crystal & symmetry & functional & hole mass [m_e] \\
\hline
AgCuZrS3 & P21/m, monoclinic & ML-r2SCAN & 1.00 \\
C10H5BrO3 & P-1 & ML-r2SCAN+rVV10 & 5.4 \\
Ac2In2SnTeSe2 & P21, monoclinic & ML-r2SCAN & 0.40 \\
BaP2N4 & P6322, hexagonal & ML-r2SCAN+rVV10 & 1.31 \\
La2RhIrO6 & C2/m, monoclinic & ML-r2SCAN & 2.25 \\
Rb4CuPu3O12 & Im-3m, cubic & ML-r2SCAN & 2.14 \\
CsZnI3 & Pnma, orthorhombic & ML-r2SCAN+rVV10 & 1.70 \\
AgCoS2 & P2/c, monoclinic & ML-r2SCAN & 1.12 \\